Sr2V2O7 in Pbam, (111) surface, from the bulk band edges by ML-HSE -> ionization potential 7.6 eV
Zn4Ag2Sr9O14 in C2/m, no. 12, (20-1) face, from the bulk band edges by ML-r²SCAN -> ionization potential 4.1 eV
AgMg2GaS4 in Pmn21, (110) surface, from the bulk band edges by ML-HSE -> ionization potential 6.7 eV
AgInS2 in Pnma, no. 62, (001) face, from the bulk band edges by ML-r²SCAN+rVV10 -> ionization potential 6.2 eV